Estimates, from a fitted model

# ML-estimated compression modulus [GPa]; ML-estimated melting point [kelvins]; ML-estimated Debye temperature Θ_D [K]; ML-estimated atomic volume [Å³]; ML-estimated Young's modulus [gigapascals]
Cl1 Mo1 = 33.3, 867, 190, 21, 39.6
Mn1 Si4 = 142, 1364, 730, 13.4, 280
Li1 Mn1 Sb1 = 35.2, 1140, 260, 22, 58
Sc3Si4Ni4 = 148, 1828, 520, 14.2, 226
Al3 Si3 Y1 [P6_3/mmc, no. 194] = 79, 1241, 450, 20, 111
SiNi5P2 = 190, 1431, 410, 11.4, 191
Dy1 Mn4 P8 = 135, 1502, 580, 14.4, 235
Ca2ZrSiO6 = 170, 2297, 660, 11.4, 246
Si7 Ta4 = 196, 2309, 530, 14.5, 362
Cr1.7V0.3AlC [P6_3/mmc, no. 194] = 154, 1826, 640, 11.2, 258
Zr0.8Ti0.2 = 89, 1680, 270, 22, 94
C1 In1 Sn1 Zr1 = 102, 1505, 300, 18.9, 122
Fe1 Re1 Ru1 V1 = 278, 1875, 370, 13.2, 293
O8 Sn1 W2 [P2_13, no. 198] = 74, 1544, 310, 17.2, 80
S4 W1 Zn1 = 23.7, 1081, 210, 23, 36.6
EuFeSi3 = 94, 1457, 400, 16.7, 158
Al1 N1 Zr2 = 157, 2371, 540, 16.0, 244
Sr2Si6Fe7 = 119, 1540, 440, 15.1, 179
BaLa2BrN3 = 59, 1514, 240, 22, 81
K4 Ni3 O5 = 42.5, 1275, 280, 17.6, 43.8
Ba1 O29 Pt6 Re2 Yb6 = 147, 1677, 320, 12.6, 140
Yb0.98Lu0.02B2 [P6/mmm, no. 191] = 177, 2524, 460, 11.4, 231
Na1 O4 Zn2 [Fd-3m, no. 227] = 84, 1095, 370, 12.1, 77
Eu0.9Ba0.1O = 102, 2205, 330, 17.5, 127
C1 In1 Pd2 = 139, 1263, 250, 14.2, 125
Br6 Cs2 S1 = 13.5, 811, 120, 34, 17.8
Ni1 O6 Pd3 = 179, 1305, 400, 10.7, 164
Cl5 La3 Mg1 O11 = 47.2, 920, 280, 17.0, 53
Ba1 O8 V2 Zn2 = 61, 1419, 340, 14.6, 73
Ce1 Ge2 Zn2 = 77, 1297, 290, 19.6, 105
Cr1 I1 O1 = 30.2, 1373, 240, 20, 57
Ho3 Rb5 = 6.1, 606, 85, 62, 6.4